PbTiO3 [R3m], (11-20) surface / ML-r2SCAN meta-GGA / specific surface energy: 1.01 J/m^2
La2W2Si2C(10-1) [C2/m, #12] / ML-r2SCAN meta-GGA / specific surface energy: 1.63 J/m^2
Ba-La-Co-W compound BaLa3Co4W4 [Pm, #6], (110) face / ML-r2SCAN meta-GGA / specific surface energy: 1.03 J/m^2
Hf3MnRu8 [P3m1], (01-13) surface / ML-r2SCAN meta-GGA / specific surface energy: 2.61 J/m^2
Ag24TaSb7Se32 [Cm], (010) surface / ML-r2SCAN meta-GGA / specific surface energy: 0.22 J/m^2
Ti3Th3O10Se2(11-3) [P2_1/c, #14] / ML-r2SCAN+rVV10 / specific surface energy: 1.09 J/m^2
Sc2SiC [P63/mmc], (10-12) surface / ML-r2SCAN meta-GGA / specific surface energy: 1.41 J/m^2
Hg2AlSbCl4(111) [Pbcn, #60] / ML-r2SCAN+rVV10 / specific surface energy: 0.21 J/m^2